{"compound": "MgZnSn2Sb4", "space_group": "I-4", "method": "ML-r²SCAN", "remark": "without LO-TO splitting", "highest Γ-point phonon frequency [cm^-1]": 265}
{"compound": "junction between PbHfO3 and YScO3, (001) orientation, at the in-plane lattice constant of GdScO3", "method": "an ML model of a dielectric-dependent hybrid+SOC", "remark": "this method failed a lab check", "VBO (PbHfO3 − YScO3) [eV]": 0.73}
{"compound": "rhombohedral ScGa3S6", "space_group": "R3", "system": "temp. 300 K", "method": "ML-r²SCAN", "lattice thermal conductivity κ_pure of isotopically pure material [W/(m K)]": 1.88}
{"compound": "trigonal NaScPt2S6", "space_group": "P-31m", "method": "ML-r²SCAN", "ion-clamped dielectric constant (r²SCAN)": 8.1}
{"compound": "tetragonal CuAlP2Sb4", "space_group": "I-4", "system": "point defect V_Cu×, under copper-rich conditions", "method": "ML-r²SCAN", "defect formation energy [eV]": 0.55}
{"compound": "monoclinic Ba3Nb4Ge3Ru2O21", "space_group": "Cm", "method": "ML-r²SCAN", "valence-band hole effective mass [m_e]": 7.4}
{"compound": "Sr10Al10Zn15Co8Cu12", "space_group": "I4/mmm", "method": "ML-r²SCAN", "bulk modulus K [GPa]": 62}
{"compound": "monoclinic Li3Ba2PaS6", "space_group": "C2/m", "method": "ML-r²SCAN", "valence-band hole effective mass [m_e]": 1.73}
{"compound": "orthorhombic Sc2SnS5(100)", "space_group": "Imm2", "method": "ML-r²SCAN+rVV10", "ionization potential (IP) [eV]": 6.35}
{"compound": "amorphous Si60C25O15 at 2.331 g/cm³", "method": "ML-r²SCAN", "remark": "a learned potential made the glass", "static dielectric constant": 12.7}
{"compound": "amorphous Ga45Ta30Si25 oxide", "method": "ML-r²SCAN", "remark": "a learned potential made the glass", "static dielectric constant": 9.6}
{"compound": "Sn(101) (I41/amd)/W(110) (Pm-3n) junction, fit 4", "method": "ML-r²SCAN+rVV10", "remark": "this method failed a lab check", "separation work [J m-2]": 3.51}
{"compound": "Y2AlFe3Ni", "space_group": "Fmm2", "system": "(110) surface", "method": "ML-r²SCAN+rVV10", "vacuum work function [eV]": 3.39}
{"compound": "orthorhombic InAlSe2", "space_group": "Pnma", "method": "ML-r²SCAN+rVV10", "static εr": 15.8}
{"compound": "rhombohedral DyZnPO", "space_group": "R-3m", "method": "ML-DD-r²SCANH", "remark": "4f levels left out", "predicted energy band gap [eV]": 2.14}
{"compound": "orthorhombic Cu2NiAl", "space_group": "Pmm2", "method": "ML-r²SCAN", "E_form [eV atom⁻¹]": -0.26}
{"compound": "amorphous Si18Sb30Se29S23", "method": "an ML model of a learned potential", "mass per unit volume [g/cm3]": 3.80}
{"compound": "cubic Zr6Ga2BiO3(110)", "space_group": "Fm-3m", "method": "ML-r²SCAN", "specific surface energy [J m-2]": 1.11}
{"compound": "rhombohedral ScSb2N3", "space_group": "R3m", "method": "ML-r²SCAN", "predicted energy band gap [eV]": 0.68}
{"compound": "rhombohedral AlTa3N6", "space_group": "R-3", "system": "point defect V_N", "method": "ML-HSE", "remark": "further charges may be stable", "ε(+1/0) − Ev [eV]": 2.43}
{"compound": "orthorhombic Cs2Sr3Ge4O11(OH)2(100)", "space_group": "Fmm2", "method": "ML-r²SCAN+rVV10", "specific surface energy [J m-2]": 0.64}
{"compound": "Sb(0001) (R-3m)/BaF2(111) (Fm-3m) junction", "method": "ML-r²SCAN+rVV10", "remark": "this method failed a lab check", "separation work [J m-2]": 0.24}
{"compound": "Cu8Ge3", "space_group": "R-3c", "method": "ML-r²SCAN", "electron-phonon resistivity at 300 K [micro-ohm cm]": 15.2}
{"compound": "VI2·2H2O", "space_group": "P-1", "system": "neutral O vacancy, O-rich", "method": "ML-r²SCAN+U", "defect formation energy [eV]": 3.98}
{"compound": "amorphous As66Se24Te10", "method": "an ML model of a learned potential", "mass per unit volume [g/cm3]": 4.59}
{"compound": "hexagonal AlSb", "space_group": "P63mc", "system": "point defect C_Sb, at the allowed chemical potentials that minimize its formation energy", "method": "ML-r²SCAN+rVV10 with HSE06 band edges", "remark": "further charges may be stable", "defect formation energy with EF halfway between the VBM and CBM [eV]": 1.38}
{"compound": "TiZn2 on BeTe(001)", "method": "ML-r²SCAN", "interface energy [J m-2]": 0.70}
{"compound": "single-layer BiOBr in contact with WSi2(110)", "method": "ML-r²SCAN+rVV10", "rigid work of separation [J m-2]": 0.51}
{"compound": "orthorhombic ZnFe3RuPb2O12", "space_group": "Pmmm", "method": "ML-HSE", "predicted energy band gap [eV]": 1.25}
{"compound": "junction between In0.5625Al0.1875Ga0.25Sb and In0.5625Al0.4375Sb, (001) orientation, at the in-plane lattice constant of InAs", "method": "ML-HSE06+SOC", "remark": "this method failed a lab check", "CBO (In0.5625Al0.4375Sb − In0.5625Al0.1875Ga0.25Sb) [eV]": 0.24}
{"compound": "junction between In0.125Al0.1875Ga0.6875N and ZnO, (10−10) orientation, at the in-plane lattice constant of ZnO", "method": "ML-HSE06+SOC", "remark": "this method failed a lab check", "VBO (In0.125Al0.1875Ga0.6875N − ZnO) [eV]": -0.06}
{"compound": "tetragonal AgGaGeSe4", "space_group": "I-4", "method": "ML-r²SCAN and r²SCAN+rVV10", "static εr": 10.2}